Surrogate-model predictions

A Mg-for-Ga substitution neighboring a C-for-As substitution in cubic GaAs was studied in ML-estimated HSE06 hybrid DFT, where its binding energy (C(As)′ + Mg(Ga)′ -> (C(As)–Mg(Ga))′′, isolated defects minus complex) equals -0.15 eV.
A N-for-O substitution neighboring a Cu-for-Hf substitution in monoclinic HfO2 (P2_1/c) was studied in ML-HSE06 hybrid DFT, where its binding energy (Cu(Hf)′′ + N(O)′ -> (Cu(Hf)–N(O))′′′, isolated defects minus complex) equals -0.16 eV.
Within estimated HSE06 hybrid DFT, a B-for-Hf substitution neighboring an Al-for-Hf substitution in ordered Hf0.5Zr0.5O2 (Pc) (ordered alloy) is found to have a binding energy (Al(Hf)^{×} + B(Hf)^{•} -> (Al(Hf)–B(Hf))^{•}, isolated defects minus complex) of 1.33 eV.
A Mo-for-Si substitution neighboring a B-for-C substitution in 4H-SiC was studied in ML-estimated HSE06 hybrid DFT, where its binding energy (B(C)′ + Mo(Si)^{•} -> (B(C)–Mo(Si))^{×}, isolated defects minus complex) equals 1.1 eV.
Within estimated HSE06 hybrid DFT, an interstitial F atom neighboring an interstitial Cl atom in cubic In2O3 is found to have a binding energy (neutral defects, isolated defects minus complex) of 2.32 eV.